Zn0.85Be0.15SnPSb displays an ML-estimated thermal conductivity k of 3.5 W/(m K). SrPt(SiO3)3 (space group P-6c2) displays an ML-estimated highest phonon frequency of 834 cm-1. SiOsS displays an ML-estimated band gap of 1.2 eV. Ca3Ga2Ti3O12 displays an ML-estimated refractive index of 2.14. Na4Ce1.8Nb0.2C5O15 displays an ML-estimated incompressibility of 62 gigapascals. tetragonal TbHS (P4/nmm, no. 129) displays an ML-estimated c-axis length of 4.069 Angstrom. Li2SeS4 displays an ML-estimated refractive index of 2.54. K2Cr3Sb3 displays an ML-estimated Debye temperature of 192 K.